These calculated values have been blurred a little, so none is exact

ordered Hf0.5Zr0.5O2 (Pc, No. 7), C–vacancy complex (C_O–V_O), ordered alloy structure
functional: approximate DFT-HSE06
binding energy (positive if they attract) (between neutral defects): 3.34 eV

monoclinic HfO2 (P21/c), In on Hf's site next to interstitial H
functional: approximate DFT-HSE06
binding energy (positive if they attract) (In_Hf(0) + H_i(+1) → In_Hf–H_i(+1)): 0.6 eV

monoclinic ZrO2 (P21/c, No. 14), Sc–H complex (Sc_Zr–H_i)
functional: approximate DFT-HSE06
binding energy (positive if they attract) (Sc_Zr(-1) + H_i(+1) → Sc_Zr–H_i(0)): 0.36 eV

wurtzite GaN (P63mc), Mg on Ga's site next to interstitial Ga
functional: approximate DFT-HSE06
remark: Mg_Ga–Ga_i(+2) has rearranged away from the named sites
binding energy (positive if they attract) (Mg_Ga(-1) + Ga_i(+3) → Mg_Ga–Ga_i(+2)): 4 eV

α-Al2O3, F–Y complex (F_O–Y_Al)
functional: approximate DFT-HSE06
remark: some electrons of F_O–Y_Al(-2) may be the host's own
transition level above valence band (-1/-2): 7.31 eV

quartz (SiO2) (P3221, No. 154), Mg–Zr complex (Mg_Si–Zr_Si)
functional: approximate DFT-HSE06
remark: Mg_Si–Zr_Si(0) has rearranged away from the named sites; the host may rearrange around Mg_Si–Zr_Si(0)
transition level above valence band (0/-2): 4.21 eV

3C-SiC (F-43m), Al on Si's site next to a vacancy of C
functional: approximate DFT-HSE06
remark: Al_Si(0) may not be converged
binding energy (positive if they attract) (between neutral defects): 3.18 eV